ML-r²SCAN+rVV10 with HSE06 band edges gives the AlP(110)/Bi₂TeO₆(010) interface a valence band offset of AlP with respect to Bi₂TeO₆ of 1.47 eV.
ML-DFT-r2SCAN gives the (100) La₃Zn₃In₂ surface (No. 63) an E_vac − E_F of 3.37 eV.
ML-DFT-r2SCAN gives Lu₃Mn₃Ir₂Os₂Pb₆ (No. 55) an ω_p of 2.21 eV.
ML-r²SCAN+rVV10 gives SrAu₂SiSe₄ (No. 20) (remark: without LO-TO splitting) an ω_max(Γ) of 412 1/cm.
ML-r²SCAN+rVV10 gives Re(0001) grown on MgTe(101̄0) (remark: this method failed a lab check) a work of separation per unit area of 1.48 J/m^2.
ML-r²SCAN with hybrid band edges predicts that amorphous Si₀.₈Ta₀.₂S₁.₈N₀.₂ on 4H-SiC (remark: a learned potential made the glass; this method failed a lab check) has a CBO (Si₀.₈Ta₀.₂S₁.₈N₀.₂ relative to 4H-SiC) of 1.15 eV.
ML-r²SCAN+rVV10 with HSE06 band edges gives a CuAl₂(101) contact on PoO₂(111) (remark: this method failed a lab check) a Schottky barrier Φ_n of -0.38 eV.
ML-HSE06 + spin-orbit coupling predicts that the interface of GaP₀.₈₇₅As₀.₁₂₅ with Ga₀.₅In₀.₅As on a (110) ZnSe substrate (remark: this method failed a lab check) has a valence band offset of GaAs₀.₁₂₅P₀.₈₇₅ with respect to In₀.₅Ga₀.₅As of -0.54 eV.